These calculated values have been blurred a little, so none is exact

## θ-Al2O3, one H atom in an interstitial position paired with substitutional Mg on the Al site at nearest-neighbour distance
approximate HSE06 results
transition level above valence band (+1/0): 0.25 eV